Values estimated by a neural network for real and hypothetical materials (not calculations):

We ran ML-HSE on HfSnO4 (I4_1/amd) and found that its static ε_r is 21.8. We ran ML-r²SCAN on B2Cl2(Cl2) (C2/c) and found that its electron effective mass is 1.40 m0. When Pnma BiCuS2(001) on P63/mmc InSe(0001) is calculated with ML-r2SCAN+rVV10 with HSE06 band edges, the valence band offset (BiCuS2 relative to InSe) is -0.17 eV. We ran ML-r²SCAN on Ba6Sr3Cr2Ge26 (Immm) and found that its bulk elastic modulus is 51.6 GPa.